Machine-learning estimates for possibly hypothetical materials (not first-principles results):

Sr₂ZnO₃ (#15), Zn vacancy migration, ion charge: 2, path: the easiest / ML-HSE06 on a learned potential's paths / activation energy for migration: 2.97 eV
InₓAl₁₋ₓAs (x = 0.8125)/In₀.₅Al₀.₂₅Ga₀.₂₅As heterojunction, strained to In₀.₈₁₂₅Ga₀.₁₈₇₅P (001) / ML-HSE06 + SOC (remark: this method failed a lab check) / valence-band edge of In₀.₈₁₂₅Al₀.₁₈₇₅As above that of In₀.₅Al₀.₂₅Ga₀.₂₅As: 0.15 eV
NaNb3O8 (P21/c) / ML-r²SCAN, quasi-harmonic to first order / mean linear thermal expansion coefficient at 300 K from r2SCAN: 7.7 ppm/°C
ScAg₂Al₃ (#191) / ML-DFT (r2SCAN) / bulk elastic modulus: 101 GPa